Li6Cu15Si4Ge8O42 (space group P21/m, monoclinic) | ML-r2SCAN+U | estimated bandgap: 2.1 eV